Learned estimates of DFT results for known or invented materials (not simulated directly):

Within ML-r²SCAN, Sc3SnCN (P-3m1) is found to have a B of 117 GPa.
Sc6Al2Ga3TeRh12 (P1) was studied in ML-r²SCAN, where its B equals 169 GPa.
Within ML-r²SCAN, lithium orthomolybdate (Li2MoO4) (C2/c) is found to have a B of 64 GPa.
Within ML-r²SCAN, MgZrRuPt (P-1) is found to have a B of 158 GPa.
Pd2(SeO3)(TeO3) (Pm) was studied in ML-r²SCAN+rVV10, where its B equals 51 GPa.
Within ML-r²SCAN, ZrSi2O6 (C2/c) is found to have a B of 98 GPa.
Within ML-r²SCAN, TbFeZn (Pnma) is found to have a B of 77 GPa.
TiTaW6 (Amm2) was studied in ML-r²SCAN, where its B equals 274 GPa.
Within ML-r²SCAN+rVV10, TaSb3Se8 (R-3m) is found to have a B of 27 GPa.
Within ML-r²SCAN+rVV10, C3H6NO5PZn (P21/c) is found to have a B of 38 GPa.
Within ML-r²SCAN, RuNbCu6 (C2/m) is found to have a B of 182 GPa.
Pd2SiC (P6_3/mmc) was studied in ML-r²SCAN, where its B equals 186 GPa.
Ca3Mg2Zn (P4/mmm) was studied in ML-r²SCAN, where its B equals 28 GPa.
Hf2MoCo2 (Immm) was studied in ML-r²SCAN, where its B equals 175 GPa.
Zn2HgAs5O (P-62c) was studied in ML-r²SCAN, where its B equals 49 GPa.
Within ML-r²SCAN, Zr4Mn2Fe4Ni5Ir (P4mm) is found to have a B of 155 GPa.